Output of a DFT surrogate for possibly hypothetical materials (not simulated directly)

Ru(0001)–Ti-terminated Ti₂GaC(0001) interface / ML-r²SCAN+rVV10 (remark: this method failed a lab check) / interfacial work of separation: 5.82 J m⁻²